Calculated results with some random noise added

Calculations on Sr_{Hf} in HZO in Pc, monoclinic (ordered alloy) with approximate HSE (remark: the host may rearrange around Sr_Hf(+2); the host may rearrange around Sr_Hf(+1)) yield an ε(+1/+2) − E_v of 0.79 eV. With approximate HSE, we obtain for F_{i}-N_{O} in baddeleyite-type hafnium oxide (remark: N_O–F_i(+3) can rearrange into a lower defect; the host may rearrange around N_O–F_i(+3); N_O–F_i(+2) can rearrange into a lower defect; the host may rearrange around N_O–F_i(+2); N_O–F_i can rearrange into a lower defect) an ε(+2/+3) − E_v of 1.61 eV. With approximate HSE, we obtain for Mg on Al's site next to interstitial H in theta-Al2O3 in C2/m an E_bind (neutral defects, positive if bound) of 5.35 eV. Calculations on Cu_{i}-C_{Si} in silicon-I with approximate HSE yield an E_bind (E_F = E_v + E_g/2, positive if bound) of 0.2 eV. Calculations on V_{Sn}-F_{O} in rutile tin dioxide in P42/mnm, tetragonal with approximate HSE (remark: F_O–v_Sn(+2) can rearrange into a lower defect; the host may rearrange around F_O–v_Sn(+2); a lower state of F_O–v_Sn(+2) may be missing; the host may rearrange around F_O–v_Sn(+1); F_O–v_Sn can rearrange into a lower defect) yield an ε(+1/+2) − E_v of 1.03 eV. Calculations on B_{Ga}-As_{N} in wurtzite gallium nitride in P63mc, hexagonal with approximate HSE yield an ε(+1/+2) − E_v of 0.86 eV. Calculations on Sn_{Ge}-S_{Ge} in diamond-cubic germanium in Fd-3m, cubic with approximate HSE yield an E_bind ((S_{Ge}–Sn_{Ge})⁰ from S_{Ge}⁰ + Sn_{Ge}⁰, positive if bound) of 0.43 eV. Calculations on Al on Zr's site next to Si on Zr's site in monoclinic ZrO2 in P21/c with approximate HSE (remark: the host may rearrange around Al_Zr–Si_Zr(+2); the host may rearrange around Al_Zr(+1)) yield an E_bind ((Al_{Zr}–Si_{Zr})⁺² from Al_{Zr}⁺¹ + Si_{Zr}⁺¹, positive if bound) of 1.14 eV. With approximate HSE, we obtain for V_{Si}-O_{N} in β-silicon nitride in P63/m, hexagonal (remark: the host may rearrange around O_N–v_Si(+1); the host may rearrange around O_N–v_Si(0); O_N–v_Si can rearrange into a lower defect) an ε(0/+1) − E_v of 0.27 eV. Calculations on Li_{Ga}-Ca_{Ga} in monoclinic gallium oxide with approximate HSE yield an E_bind ((Ca_{Ga}–Li_{Ga})⁰ from Ca_{Ga}⁻¹ + Li_{Ga}⁺¹, positive if bound) of 1.66 eV. With approximate HSE, we obtain for N vacancy in BN in F-43m (remark: v_N can rearrange into a lower defect) an ε(+1/+2) − E_v of -0.02 eV. With approximate HSE, we obtain for Ti_{Si}-Ga_{Si} in 4H-silicon carbide in P63mc, hexagonal an E_bind (neutral defects, positive if bound) of 0.12 eV. With approximate HSE, we obtain for B_{Si}-Al_{Si} in hafnon (hafnium silicate) (remark: Al_Si–B_Si can rearrange into a lower defect) an ε(−1/0) − E_v of 1.46 eV. With approximate HSE, we obtain for Te_{As}-N_{As} in zinc-blende gallium arsenide in F-43m, cubic (remark: the host may rearrange around N_As–Te_As(-1); at or just beyond a band edge in HSE06) an ε(−1/+1) − E_v of 1.84 eV. With approximate HSE, we obtain for Y_{Al}-Ga_{Al} in wurtzite aluminum nitride an E_bind (neutral defects, positive if bound) of 0.54 eV. Calculations on V_{Ni}-mediated Mn_{Ni} diffusion in orthorhombic nickel monosilicide in Pnma, orthorhombic with approximate r²SCAN yield an energy barrier for three-dimensional migration of 2.53 eV.